At the ML-r2SCAN+D3 level, Ge14Se64S22 glass (at.%) (remark: a learned potential made the glass) shows an estimated gap without tail states of 1.87 eV.